At the ML-r2SCAN+U level, orthorhombic NbPa$_{3}$La$_{4}$Sr$_{8}$O$_{24}$ [#38] shows a m$_{e}$* of 20.0 m_0.
At the ML-DFT-r2SCAN level, tetragonal WYBaKO$_{6}$ [#129] shows a m$_{e}$* of 0.78 m_0.
According to ML-DFT-r2SCAN, cubic SrBaGe [#225] has a m$_{e}$* of 0.273 m_0.
At the ML-DFT-r2SCAN level, monoclinic InNaF$_{4}$ [#15] shows a m$_{e}$* of 0.56 m_0.
At the ML-r2SCAN+U level, trigonal CrCaAtO$_{6}$ [#149] shows a m$_{e}$* of 1.48 m_0.
According to ML-r2SCAN+U, monoclinic Fe$_{2}$MgSe$_{2}$O$_{8}$Cl$_{2}$ [#12] has a m$_{e}$* of 5.1 m_0.
At the ML-DFT-r2SCAN level, Ba2TiO4 [Pbam] shows a m$_{e}$* of 1.19 m_0.
According to ML-DFT-r2SCAN, YCuGeS3 [Cmcm] has a m$_{e}$* of 0.55 m_0.
According to ML-r2SCAN+rVV10, orthorhombic Cs$_{4}$GeSiSe$_{6}$ [#54] has a m$_{e}$* of 1.67 m_0.
At the ML-r2SCAN+rVV10 level, monoclinic C$_{16}$H$_{14}$BrNO [#4] shows a m$_{e}$* of 6.1 m_0.
At the ML-r2SCAN+U level, cubic ReFe$_{3}$Ba$_{4}$O$_{12}$ [#229] shows a m$_{e}$* of 1.72 m_0.
At the ML-DFT-r2SCAN level, monoclinic PbLi$_{2}$GeSe$_{2}$S$_{2}$ [#5] shows a m$_{e}$* of 0.48 m_0.
According to ML-DFT-r2SCAN, strontium vanadate fluorapatite (V$_{3}$Sr$_{5}$O$_{12}$F) has a m$_{e}$* of 17.6 m_0.
According to ML-r2SCAN+rVV10, orthorhombic HgCs$_{2}$S$_{2}$ [#65] has a m$_{e}$* of 0.65 m_0.
According to ML-DFT-r2SCAN, tetragonal MgRb$_{2}$GeO$_{4}$ [#100] has a m$_{e}$* of 0.42 m_0.
According to ML-DFT-r2SCAN, monoclinic Ru$_{2}$In$_{2}$VNbMg$_{2}$ [#4] has a m$_{e}$* of 1.11 m_0.
According to ML-DFT-r2SCAN, triclinic USr$_{2}$N$_{3}$ [#1] has a m$_{e}$* of 1.74 m_0.
According to ML-r2SCAN+U, monoclinic InMnPO$_{6}$ [#7] has a m$_{e}$* of 2.8 m_0.
At the ML-DFT-r2SCAN level, BaWO4 [P21/c] shows a m$_{e}$* of 3.6 m_0.
At the ML-r2SCAN+rVV10 level, trigonal HgCl$_{2}$ [#164] shows a m$_{e}$* of 0.39 m_0.
At the ML-r2SCAN+rVV10 level, triclinic S$_{13}$H$_{17}$ClN$_{4}$O [#2] shows a m$_{e}$* of 4.3 m_0.
According to ML-r2SCAN+U, orthorhombic Mn$_{6}$Ca$_{2}$SrO$_{24}$ [#70] has a m$_{e}$* of 5.6 m_0.
At the ML-DFT-r2SCAN level, monoclinic K$_{2}$OHCl [#11] shows a m$_{e}$* of 0.49 m_0.
At the ML-DFT-r2SCAN level, KLuZn3S5 [P63/mmc] shows a m$_{e}$* of 0.46 m_0.